Properties predicted by machine learning for possibly hypothetical materials.

[ML-r2SCAN+rVV10 with HSE06 band edges] Al3In12GaSb16 (space group C2), interstitial Sb (remark: further charges may be stable): acceptor level (0/−1) above E_v = 0.6 eV
[ML-r2SCAN with HSE06 band edges] sodium phosphide (NaP) (space group P2_12_12_1, orthorhombic), substitutional nitrogen impurity at the phosphorus site (remark: further charges may be stable): acceptor level (0/−1) above E_v = 1.4 eV
[ML-r2SCAN+rVV10 with HSE06 band edges] Li3Y7Ge2S8 (space group P1, triclinic), germanium vacancy (remark: further charges may be stable): acceptor level (0/−1) above E_v = 0.9 eV
[ML-DD-RSH-CAM] alpha-HfW2O8, hydrogen at an interstitial site (remark: further charges may be stable): acceptor level (0/−1) above E_v = 6.1 eV